Task: estimate the ML-LDA result for FeCo3B4(100) (space group Pm).
Answer: workfunction 5.13 eV

Q: What does ML-r2SCAN give for Pt6PdZn5 (space group Immm)?
A: The intraband plasma frequency is 5.55 eV.

Q: What does an ML model of the study of adsorption in HSE06 (starting from r2SCAN's structures) give for the (11-28) surface of Hf9Mo4Ge (space group P63/mmc)?
A: The CO adsorption energy (HSE06) is -3.47 eV.

Q: What does ML-r2SCAN+rVV10 give for Immm Rb2PtS2(001) on P4/mbm RbAlF4(001) (remark: this method failed a lab check)?
A: The W_sep is 0.63 J m-2.

Q: What does ML-r2SCAN give for a dilute Ga solute in Al (space group P63/mmc)?
A: The dissolution energy from the elemental solute is 0.36 eV.

Task: estimate the ML-HSE06 result for V5Ag6Se3O14F13 (space group Cmme).
Answer: electronic part of the relative permittivity (εel) 3.38

Q: What does ML-r2SCAN+rVV10 give for melt-quenched amorphous germanium-selenium-sulfur (12 at.% Ge, 20 at.% Se and 68 at.% S) (remark: a learned potential made the glass)?
A: The Young's modulus is 10.6 GPa.

Task: estimate the ML-r2SCAN+rVV10 with HSE06 band edges result for the cubic Cu3VS4 (100)/orthorhombic CaTiO3 (010) heterojunction.
Answer: barrier height for holes going from the film to the substrate 1.19 eV

Task: estimate the ML-r2SCAN result for FeNi5Ga2(111) (space group Cmmm).
Answer: workfunction 4.57 eV

Q: What does ML-r2SCAN give for Rb4HgF7 (space group C2/m) (remark: without LO-TO splitting)?
A: The ω_max(Γ) is 440 cm-1.

Task: estimate the ML-HSE06 result for Sr2Zr7O16(01-12) (space group R-3) (from the bulk band edges).
Answer: ionization potential (IP) 7.41 eV

Task: estimate the ML-r2SCAN+rVV10 result for Ba2Ta3Al4Se12 (space group Immm).
Answer: predicted electronic band gap 0.00 eV

Task: estimate the ML-r2SCAN with hybrid band edges result for the SiGe/a-Hf0.5Y0.5O1.5N0.17 interface (remark: a learned potential made the glass; this method failed a lab check).
Answer: conduction-edge offset (insulator minus the semiconductor) 1.92 eV

Task: estimate the ML-r2SCAN with HSE06 band edges result for substitutional Si on the N site in CuSCN (space group R3m) (remark: further charges may be stable).
Answer: charge-state transition level (+1/0) referenced to the VBM 0.50 eV

Q: What does ML-r2SCAN give for a crystalline Ti3ZrRu4 electrode on a-Al2O3, with 2 interfacial O atoms per nm² (remark: a learned potential made the glass)?
A: The unrelaxed work of separation is 3.09 J m-2.

Task: estimate the ML-r2SCAN result for a Re3Y electrode on a-SiO2 (remark: a learned potential made the glass).
Answer: unrelaxed work of separation 2.32 J m-2